Estimates, from a fitted model

Columns: ML-estimated band gap [electron volts]; ML-estimated highest phonon frequency [cm⁻¹]; ML-estimated bulk modulus [GPa]; ML-estimated thermal conductivity [W/(m K)]
ordered BBr0.25Cl0.75O, 6.5 1713 11.7 3.38
CaCeN2, 1.9 588 119 8.1
ReOSe, 1.0 595 146 11.8
In0.08Lu0.92I3, 3.4 173 14.8 0.84
As1.92P0.08O3, 4.0 905 20.0 1.80
Na4Tl9(SbS3)4, 1.8 324 20.0 0.467
NaInGe3Se8, 2.2 320 25.2 0.70
Ba3CdS4, 3.1 258 47.2 1.36